ML estimates for real and hypothetical materials

Crystal & Symmetry & Method & Bulk modulus K [GPa] \\
\hline
TaPd4Cu & P3m1 & ML-DFT-r2SCAN & 194 \\